Surrogate-model predictions

compound & functional & remark & result \\
\hline
I4/mmm Mn2Au(001) deposited on Fddd RuGa2(111) & ML-r2SCAN+rVV10 & this method failed a lab check: work of separation & interface separation energy 2.97 J m⁻² \\
I4/mcm Ni2B(110) on P4/nmm InBi(001) & ML-r2SCAN+rVV10 & - & interface separation energy 2.69 J m⁻² \\
Cmcm ZrSi2(010) on I-42d CuBSe2(110) & ML-r2SCAN+rVV10 & this method failed a lab check: work of separation & interface separation energy 1.65 J m⁻² \\
Pm-3m SmRh(100) deposited on P4/mmm TaRu(101) & ML-r2SCAN+rVV10 & - & interface separation energy 4.31 J m⁻² \\
LaInO3(010)–Li(110) interface & ML-r2SCAN+rVV10 & this method failed a lab check: a work of adhesion's change between two substrates & work of interfacial separation per unit area 3.37 J m⁻² \\
Cmcm TaB(010) deposited on P6_3cm YInO3(10-10) & ML-r2SCAN+rVV10 & this method failed a lab check: work of separation & interface separation energy 3.5 J m⁻² \\
Pm-3m Ba3SnO(110) on Pm-3m NdCd(110) & ML-r2SCAN+rVV10 & - & interface separation energy 1.05 J m⁻² \\
P63/mmc Ru(10-10) on P42/ncm AuBr(001) & ML-r2SCAN+rVV10 & this method failed a lab check: work of separation & interface separation energy 1.02 J m⁻² \\
Fm-3m Al(110) deposited on P6_3/mmc Tc(10-10) & ML-r2SCAN+rVV10 & - & interface separation energy 3.74 J m⁻² \\
Fd-3m LuIr2(100) on Fm-3m Cs2TeCl6(100) & ML-r2SCAN+rVV10 & this method failed a lab check: work of separation & interface separation energy 0.55 J m⁻² \\
P6_3/mmc Na3Sb(0001) deposited on F-43m AgI(100) & ML-r2SCAN+rVV10 & - & interface separation energy 0.65 J m⁻² \\
P4/mmm MnIr(110) deposited on Pm-3m KHgF3(110) & ML-r2SCAN+rVV10 & this method failed a lab check: work of separation & interface separation energy 2.76 J m⁻² \\
I4/mmm VNi3(001) deposited on Im-3m V(111) & ML-r2SCAN+rVV10 & - & interface separation energy 5.13 J m⁻² \\
R-3c LaCuO3(11-20) deposited on Im-3m W(110) & ML-r2SCAN+rVV10 & - & interface separation energy 4.83 J m⁻² \\
Pm-3m HfIr3(100) deposited on Fm-3m PtSn2(111) & ML-r2SCAN+rVV10 & - & interface separation energy 2.97 J m⁻² \\
P6_3/mmc Pt2Si3(10-10) deposited on Pm-3m KMgH3(100) & ML-r2SCAN+rVV10 & this method failed a lab check: work of separation & interface separation energy 0.88 J m⁻² \\
I4/mmm VNi3(112) on Fm-3m Ni(100) & ML-r2SCAN+rVV10 & - & interface separation energy 5 J m⁻² \\
ZnAl2O4(001)–Mg(0001) interface & ML-r2SCAN+rVV10 & this method failed a lab check: a work of adhesion's change between two substrates & work of interfacial separation per unit area 1.01 J m⁻² \\
Pn-3m Ag2O(100) on P-421m AgYTe2(100) & ML-r2SCAN+rVV10 & - & interface separation energy 1.93 J m⁻² \\
P6_3/mmc Pt2B(0001) deposited on F-43m BN(110) & ML-r2SCAN+rVV10 & this method failed a lab check: work of separation & interface separation energy 1.37 J m⁻² \\
P-3m1 Sb2Te(0001) deposited on P-6m2 MoC(10-10) & ML-r2SCAN+rVV10 & - & interface separation energy 1.08 J m⁻² \\
F-43m AlP(100) deposited on R-3m NaInS2(10-14) & ML-r2SCAN+rVV10 & - & interface separation energy 1.07 J m⁻² \\
P6_3mc CdS(0001)B deposited on F-43m InP(111)B & ML-r2SCAN+rVV10 & - & interface separation energy 0.93 J m⁻² \\
Pm-3m Ti3InN(111) deposited on Pnma GeSe(100) & ML-r2SCAN+rVV10 & this method failed a lab check: work of separation & interface separation energy 1.92 J m⁻² \\
Pnma PtGe(001) deposited on P4/nmm TmOI(001) & ML-r2SCAN+rVV10 & this method failed a lab check: work of separation & interface separation energy 0.43 J m⁻² \\
Fm-3m Ag(100) deposited on Fd-3m ZnRh2O4(110) & ML-r2SCAN+rVV10 & this method failed a lab check: work of separation & interface separation energy 1.94 J m⁻² \\
P-3m1 SrMg2As2(10-11) deposited on I-4m2 KGa3(112) & ML-r2SCAN+rVV10 & - & interface separation energy 0.77 J m⁻² \\
P-31c Ti6O(0001) on Fm-3m TiN(100) & ML-r2SCAN+rVV10 & - & interface separation energy 3.11 J m⁻² \\
F-43m CdSe(110) deposited on C2/m SrBi2O4(100) & ML-r2SCAN+rVV10 & - & interface separation energy 0.42 J m⁻² \\
I41md NbAs(001) on I4/mmm TiAl3(101) & ML-r2SCAN+rVV10 & - & interface separation energy 4.31 J m⁻² \\
C2/c ZrMo2O8(001) on I41/amd LuVO4(100) & ML-r2SCAN+rVV10 & - & interface separation energy 0.64 J m⁻² \\
Pm-3m ScPt(110) deposited on Fm-3m LiBr(110) & ML-r2SCAN+rVV10 & this method failed a lab check: work of separation & interface separation energy 0.58 J m⁻² \\